These calculated values have been blurred a little, so none is exact

With approximate DFT-HSE06, we obtain for Sn on Si's site next to interstitial Fe in diamond cubic Si (Fd-3m) a binding energy E_b (Sn_Si⁰ + Fe_i⁰ -> (Sn_Si–Fe_i)⁰, isolated defects minus complex) of 0.29 eV.
Calculations on a C atom occupying an O lattice site adjacent to a vacant O site in HfO2 (Pca2_1) with approximate DFT-HSE06 yield a binding energy E_b (C_O⁻² + Vac_O⁰ -> (C_O–Vac_O)⁻², isolated defects minus complex) of 0.51 eV.
Calculations on a N atom occupying a C lattice site adjacent to a vacant C site in zinc-blende SiC with approximate DFT-HSE06 yield a binding energy E_b (N_C⁺¹ + Vac_C⁺¹ -> (N_C–Vac_C)⁺², isolated defects minus complex) of -0.33 eV.
With approximate DFT-HSE06, we obtain for a Nb atom occupying a Mo lattice site adjacent to a vacant Mo site in molybdenite (MoS2) (P6_3/mmc) a binding energy E_b (Nb_Mo⁻¹ + Vac_Mo⁰ -> (Nb_Mo–Vac_Mo)⁻¹, isolated defects minus complex) of 0.33 eV.
Calculations on a F atom occupying an O lattice site adjacent to a Zn atom occupying an Al lattice site in sapphire (Al2O3) with approximate DFT-HSE06 yield a binding energy E_b (F_O⁺¹ + Zn_Al⁻¹ -> (F_O–Zn_Al)⁰, isolated defects minus complex) of 0.91 eV.
Calculations on a Sr atom occupying a Hf lattice site adjacent to an Y atom occupying a Hf lattice site in ZrHfO4 (Pc) (an ordered alloy) with approximate DFT-HSE06 (remark: the host may rearrange around Sr_Hf–Y_Hf(+1); the host may rearrange around Sr_Hf(+1)) yield a binding energy E_b (Sr_Hf⁺¹ + Y_Hf⁰ -> (Sr_Hf–Y_Hf)⁺¹, isolated defects minus complex) of 0.38 eV.
Calculations on Hf on Zr's site next to interstitial F in monoclinic ZrO2 (P21/c) with approximate DFT-HSE06 (remark: Hf_Zr–F_i can rearrange into a lower defect; the host may rearrange around F_i(0); F_i can rearrange into a lower defect) yield a binding energy E_b (Hf_Zr⁰ + F_i⁰ -> (Hf_Zr–F_i)⁰, isolated defects minus complex) of -0.37 eV.